Estimated by a model fitted to DFT

compound & functional & ideal work of separation (W$_{sep}$) [J m⁻²] \\
\hline
HfO$_2$ (111) [Fm$\bar{3}$m] on a LaOS (110) [Cmce] substrate & surrogate r²SCAN+rVV10 & 0.77 \\